Estimates, from a fitted model

For each compound: ML-estimated refractive index; ML-estimated bulk modulus [GPa]; ML-estimated shear modulus [GPa]; ML-estimated thermal conductivity [W/(m K)]; ML-estimated energy gap [electronvolts]
SrRbAs: 2.7, 24.8, 11.1, 1.09, 1.1
Cs3SbBr6: 1.9, 11.3, 5.4, 0.292, 2.8
Nb2O9Te2 [P21/c]: 2.2, 55, 36.2, 1.82, 3.2
Ca4CdTe5: 2.7, 40.1, 21.7, 1.27, 2.4
Hg2.44Ba2Ca2Cu1.56O8.13: 2.4, 79, 32.2, 1.84, 1.7
MnCl2O6: 1.8, 15.0, 10.5, 2.68, 3.4
ReNCl [R-3m]: 3.1, 56, 40.0, 18.2, 1.5
Co2TeO5: 2.1, 150, 62, 5.3, 2.3
Nd2O2CK2: 2.5, 59, 27.9, 1.78, 1.4
FeH4S2Br2: 2.0, 18.3, 10.6, 1.72, 2.9
FeGe6Cl3O6: 2.1, 28.5, 17.7, 1.41, 2.3
Ba2Sr3Co2Ge3O13: 1.8, 89, 41.4, 1.77, 2.8
Fe2MnCl8: 2.0, 17.5, 9.5, 1.58, 2.5
Ba4Sb3O8Cl: 1.9, 41.8, 21.1, 1.24, 3.2
Cd2Ag2O12S3: 1.7, 55, 21.6, 1.60, 4.5
Ba2Li2Se3O12 [P212121]: 1.7, 44.0, 23.7, 1.48, 4.9
CuHo2O4: 2.3, 149, 69, 6.1, 1.7
Eu0.12Dy1.88Ti2O7: 2.3, 206, 101, 1.97, 3.5
K6Mg2C4SO16 [Fd-3]: 1.5, 48.6, 24.6, 1.47, 7.0
Al5V6Zn3Y3O30: 2.0, 122, 57, 2.52, 3.1
K2BaMnP2O8: 1.6, 61, 33.4, 1.78, 5.2
Rb2CuF4H4O2: 1.5, 26.4, 13.1, 1.12, 3.5
Zn0.986Te0.604Bi0.151Sb0.259: 3.5, 48.5, 23.4, 2.56, 0.9
Ce0.67Eu0.33O1.925: 2.4, 182, 76, 6.4, 2.9